Within ML-r2SCAN with HSE06 band edges, a Ba self-interstitial in tetragonal BaWO4 (barium tungsten oxide) (I41/a) (remark: further charges may be stable) is found to have a (+1/0) thermodynamic transition level above the valence band edge of 4.90 eV.

Within ML-DD-RSH-CAM, a vacant Br site in tetragonal K2TeBr6 (potassium hexabromotellurate(IV)) (P4/mnc) (remark: further charges may be stable) is found to have a (+1/0) thermodynamic transition level above the valence band edge of 1.99 eV.

Within ML-r2SCAN with HSE06 band edges, interstitial Zr in HfZrO4 (P2/c) (remark: further charges may be stable) is found to have a (+1/0) thermodynamic transition level above the valence band edge of 4.48 eV.

Within ML-DD-RSH-CAM, a vacant O site in monoclinic HoNbO4 (holmium orthoniobate) (P2/c) (remark: further charges may be stable; 4f levels left out) is found to have a (+1/0) thermodynamic transition level above the valence band edge of 4.51 eV.

An O self-interstitial in tetragonal BaSrO2 (I41/amd) was studied in ML-r2SCAN with HSE06 band edges (remark: further charges may be stable), where its (+1/0) thermodynamic transition level above the valence band edge equals 0.23 eV.

A vacant vanadium site in tetragonal Nb3VO10 (P-4) was studied in ML-DFT-HSE06 (remark: further charges may be stable), where its (+1/0) thermodynamic transition level above the valence band edge equals 1.41 eV.

A vacant N site in monoclinic CdIn3GeN5 (P21) was studied in ML-r2SCAN with HSE06 band edges (remark: further charges may be stable), where its (+1/0) thermodynamic transition level above the valence band edge equals 1.17 eV.